amorphous Pd59Mo23Ge18 oxide | ML-r2SCAN+rVV10 (remark: a learned potential made the glass) | E-modulus: 57 GPa
AgFeMgSiTe3Se [Pc] | ML-r2SCAN+rVV10 | shear modulus G: 13.7 GPa
TiMnCoGa [Pmmm] | ML-r²SCAN | free-carrier plasma frequency: 3.28 eV
InSb3N4 [Cm] | ML-r²SCAN | mean linear CTE at 300 K: 8.7 ppm/K
(02-1) Cs<sub>2</sub>Nb<sub>6</sub>VCu<sub>3</sub>Cl<sub>24</sub> surface [P-1], from the bulk band edges | ML-HSE06 | VBM depth below vacuum: 5.34 eV
SnO<sub>2</sub> (101)/RuAl (110) interface | ML-r2SCAN+rVV10 (remark: this method failed a lab check) | ideal work of separation: 2.58 J/m^2
V<sub>3</sub>Pd on a SiGe (110) substrate | ML-r2SCAN with HSE06 band edges (remark: this method failed a lab check) | E<sub>c</sub> − E<sub>F</sub> at the interface: 0.63 eV
Sb(0001) on LaGaO3(120) (orthorhombic perovskite structure) | ML-r2SCAN+rVV10 with HSE06 band edges | E<sub>c</sub> − E<sub>F</sub> at the interface: 2.41 eV
Mg2Ni3O8 [C2/m] | ML-r2SCAN+U (remark: without LO-TO splitting) | ω<sub>max</sub>(Γ): 715 cm⁻¹
NaNb3O8 [C2/c] | ML-HSE06 | predicted bandgap: 4.35 eV
Mg<sub>11</sub>CN<sub>6</sub> [R3] | ML-r²SCAN | shear modulus G: 79 GPa
amorphous germanium-tellurium-selenium (39 at.% Ge, 34 at.% Te and 27 at.% Se) | ML-r2SCAN+rVV10 (remark: a learned potential made the glass) | volumetric mass density: 4.99 g cm⁻³
YTe on InGaAs2(110) | ML-r2SCAN with HSE06 band edges (remark: this method failed a lab check) | E<sub>c</sub> − E<sub>F</sub> at the interface: -0.12 eV
ThNi2Al2 [P4/nmm] | ML-r²SCAN | incompressibility: 124 GPa
Y<sub>6</sub>PtTe<sub>3</sub>S<sub>2</sub> [Pc] | ML-r²SCAN | free-carrier plasma frequency: 1.71 eV
NbSe<sub>2</sub>/monolayer MoSSe (S side down) contact | ML-r2SCAN+rVV10 with HSE06 band edges (remark: this method failed a lab check) | E<sub>c</sub> − E<sub>F</sub> at the interface: 1.18 eV
ordered Ga<sub>0.75</sub>Al<sub>0.25</sub>N [Pm], Sb substitutional on Al | ML-HSE06 (remark: further charges may be stable) | ε(+/0) − E<sub>v</sub>: 2.74 eV
Ba<sub>6</sub>In<sub>2</sub>CuNi<sub>3</sub> [Pmmm] | ML-r²SCAN | E<sub>form</sub>: -0.11 eV per atom
Mg<sub>0.7</sub>Sr<sub>0.3</sub>O/GaN heterojunction | ML-r2SCAN with hybrid band edges (remark: a learned potential made the glass; this method failed a lab check) | CBO (Mg<sub>0.7</sub>Sr<sub>0.3</sub>O<sub>1</sub> − GaN): 1.15 eV
InGaAs (In fraction 0.375)/InAlAs (In fraction 0.125) heterojunction, strained to In<sub>0.25</sub>Al<sub>0.75</sub>As (001) | ML-HSE06 + SOC (remark: this method failed a lab check) | VBO (In<sub>0.375</sub>Ga<sub>0.625</sub>As − In<sub>0.125</sub>Al<sub>0.875</sub>As): 0.49 eV
YTi<sub>2</sub>Mo<sub>4</sub>Li [R-3m] | ML-r²SCAN | free-carrier plasma frequency: 3.66 eV
V [I-43m], dilute Fe solute | ML-r²SCAN | enthalpy of solution from the pure element: -0.22 eV
V3C4 [P42/nmc] | ML-r²SCAN | predicted bandgap: 0.00 eV
amorphous As83Al17 oxynitride with 22% N | ML-HSE06 (remark: a learned potential made the glass) | predicted gap with tail states: 3.57 eV
Al<sub>2</sub>VGe<sub>2</sub>Mo [Amm2] | ML-r²SCAN | incompressibility: 144 GPa
Y<sub>6</sub>TeO<sub>12</sub> [R-3], vanadium substitutional on Y | ML-r2SCAN with HSE06 band edges (remark: further charges may be stable) | ε(0/-) − E<sub>v</sub>: 3.88 eV
C<sub>15</sub>H<sub>15</sub>VO<sub>8</sub> [P-1] | ML-r2SCAN+rVV10 | predicted bandgap: 2.03 eV
amorphous mercury-magnesium-tellurium-selenium (26 at.% Hg, 13 at.% Mg, 21 at.% Te and 40 at.% Se) | ML-r2SCAN+rVV10 (remark: a learned potential made the glass) | formation energy per atom (E<sub>form</sub>): -0.37 eV per atom
amorphous Al<sub>21.4</sub>Si<sub>14</sub>La<sub>5.8</sub>O<sub>38.8</sub>N<sub>20</sub> | an ML model of a learned potential | volumetric mass density: 3.55 g cm⁻³
rhombohedral Sb<sub>2</sub>Se<sub>3</sub> (0001) contacted by CuAl (001) | ML-r2SCAN+rVV10 with HSE06 band edges (remark: this method failed a lab check) | E<sub>c</sub> − E<sub>F</sub> at the interface: -0.24 eV
Ho6GaSi2 [Immm] | ML-r²SCAN (remark: 4f levels left out) | predicted bandgap: 0.00 eV
CuBiF<sub>8</sub> [P-1] | ML-r2SCAN+rVV10 | predicted bandgap: 1.04 eV